Machine-learning estimates, not calculations

According to ML-predicted HSE06, P replacing Zr next to Fe in an interstitial position (P_Zr–Fe_i) in ordered Hf0.5Zr0.5O2 (space group Pc) (atomically ordered alloy) has an Eb ((P_Zr–Fe_i)′ from P_Zr′ + Fe_i×, positive means attraction) of 1.16 eV.
According to ML-estimated r2SCAN, diffusion of interstitial Cu in MgO (magnesia) (q=0) has a migration barrier of 0.24 eV.
According to ML-HSE06, Mn on Ga's site next to Zr on Ga's site in wurtzite GaN (space group P63mc) (remark: shallow levels aren't counted) has a (+/0) donor level above the valence band of 1.2 eV.
At the ML-predicted HSE06 level, Ta replacing Zr next to Li in an interstitial position (Ta_Zr–Li_i) in baddeleyite (zirconium oxide) shows an Eb (Fermi level at the host's own trapped hole's level, positive means attraction) of -0.09 eV.
According to estimated r2SCAN, Al migration by the interstitial mechanism in ZnTe (space group F-43m) (zinc-blende, charge +1) has a migration barrier of 0.99 eV.
At the ML-estimated HSE06 level, Mg replacing Ga next to Be in an interstitial position (Mg_Ga–Be_i) in GaAs (gallium(III) arsenide) shows an Eb (neutral pair from neutral constituents, positive means attraction) of 1.63 eV.
According to ML-estimated HSE06, Cu in an interstitial position next to Ni in an interstitial position (Cu_i–Ni_i) in h-boron nitride has an Eb (neutral pair from neutral constituents, positive means attraction) of 1.55 eV.
At the ML-predicted HSE06 level, As on Si's site next to P on O's site in alpha-quartz SiO2 (space group P3221) shows an Eb (EF at midgap, positive means attraction) of 3.09 eV.
At the ML-predicted HSE06 level, N replacing O next to Sc replacing Ge (N_O–Sc_Ge) in hexagonal germanium oxide (remark: shallow levels aren't counted) shows a (2+/+) double donor level above the valence band of 1.38 eV.
According to surrogate HSE06, Sb replacing Sn next to F in an interstitial position (Sb_Sn–F_i) in rutile stannic oxide (space group P42/mnm) has an Eb ((Sb_Sn–F_i)× from Sb_Sn• + F_i′, positive means attraction) of 0.5 eV.
According to estimated HSE06, In on C's site next to S on C's site in 4H-SiC (space group P63mc) (remark: shallow levels aren't counted) has a (3+/2+) triple donor level above the valence band of 0.29 eV.
At the surrogate HSE06 level, Zn on La's site next to a vacancy of Al in rhombohedral LaAlO3 (space group R-3c) (remark: shallow levels aren't counted) shows a (2−/4−) transition level above the valence band of 1.37 eV.
According to ML-estimated r2SCAN, vacancy-assisted diffusion of substitutional Br on O sites in Al2O3 (aluminium oxide) (space group C2/m) (θ-phase, q=+1) has a migration barrier of 4.32 eV.
According to ML-predicted HSE06, As replacing Ca next to O replacing F (As_Ca–O_F) in α-calcium difluoride (remark: shallow levels aren't counted) has a (2+/+) double donor level above the valence band of 3.18 eV.
According to ML-estimated HSE06, Ta replacing Sr next to N in an interstitial position (Ta_Sr–N_i) in tetragonal strontium titanium oxide (space group I4/mcm) (remark: shallow levels aren't counted) has a (6+/5+) transition level above the valence band of 0.79 eV.
At the ML-r2SCAN level, diffusion of interstitial N in Y2O3 (yttrium(III) oxide) (space group Ia-3) (bixbyite, q=-1) shows a migration barrier of 1.45 eV.
At the ML-estimated HSE06 level, Mg replacing In next to Te replacing O (Mg_In–Te_O) in bixbyite indium sesquioxide shows an Eb (EF at midgap, positive means attraction) of 1.79 eV.
At the ML-HSE06 level, Ca replacing In next to N replacing As (Ca_In–N_As) in CuAu-I ordered In0.5Ga0.5As (space group P-4m2) (atomically ordered alloy) shows an Eb ((Ca_In–N_As)′ from Ca_In′ + N_As×, positive means attraction) of 0.67 eV.
At the ML-estimated HSE06 level, Li replacing Hf next to Sr replacing Hf (Li_Hf–Sr_Hf) in baddeleyite-type hafnium dioxide (remark: shallow levels aren't counted) shows a (0/−) acceptor level above the valence band of 0.99 eV.
At the ML-HSE06 level, O replacing P next to Ta replacing Ga (O_P–Ta_Ga) in GaP (gallium(III) phosphide) shows an Eb (EF at midgap, positive means attraction) of 0.93 eV.
According to ML-estimated HSE06, Mo replacing W next to Mo replacing W (Mo_W–Mo_W) in 2H-tungsten(IV) selenide has an Eb ((Mo_W–Mo_W)× from Mo_W× + Mo_W×, positive means attraction) of -0.16 eV.
At the ML-predicted HSE06 level, As replacing Al next to Re replacing Al (As_Al–Re_Al) in AlN (aluminium nitride) shows an Eb ((As_Al–Re_Al)′′ from As_Al′ + Re_Al′, positive means attraction) of 0.95 eV.
At the estimated HSE06 level, La replacing Zr next to a Zr vacancy (La_Zr–V_Zr) in zircon-type ZrSiO4 shows an Eb (neutral pair from neutral constituents, positive means attraction) of 1.45 eV.
At the estimated HSE06 level, Cd on In's site next to Si on P's site in zinc-blende InP (space group F-43m) (remark: shallow levels aren't counted) shows a (2+/0) transition level above the valence band of 0.07 eV.